ML-r2SCAN predicts that the (001) surface plane of C2 Ce2 Re1 (space group No. 62) has a surface formation energy of 1.39 J/m2. ML-r2SCAN predicts that the (11-1) surface of Sc4RuAl (space group C2/c) has a surface formation energy of 1.35 J/m2. ML-r2SCAN predicts that the (010) surface plane of Ca7 N16 Ti8 Zr1 (space group No. 6) has a surface formation energy of 1.35 J/m2. ML-r2SCAN+rVV10 gives the (110) surface of Ga3Se4 (space group P2) a surface formation energy of 0.46 J/m2.